Neural-network predictions for materials that may not exist.

With ML-HSE06, we obtain for OsCa₁₅O₁₆ (P4/mmm) a net moment of 0.001 μB/atom.

With ML-r²SCAN, we obtain for BiKCl₄ (P2₁/c) a net moment of 0.000 μB/atom.